ML-r2SCAN gives the (001) surface of SrGeAs8O12F6 (space group P2/m) an ionization potential of 6.5 eV.
ML-r2SCAN+U gives the (110) surface of LaFeO3 (space group Pm-3m) an ionization potential of 5.9 eV.
ML-r2SCAN+rVV10 predicts that the (0001) surface of Y3InO6 (space group R-3) has an ionization potential of 5.2 eV.
ML-r2SCAN+U predicts that the Lu4TeO8(010) surface (space group Ibam) has an ionization potential of 5.4 eV.
ML-r2SCAN gives the SnZr26O54(11-20) surface (space group R-3m) an ionization potential of 6.0 eV.
ML-r2SCAN+rVV10 gives the ordered CaTe0.25Se0.75(41-50) surface (space group R-3) an ionization potential of 4.9 eV.
ML-r2SCAN+rVV10 gives the PtO2(100) surface (space group Pnma) an ionization potential of 7.1 eV.
ML-r2SCAN gives the CuK3O(10-10) surface (space group P6_3/mmc) an ionization potential of 2.4 eV.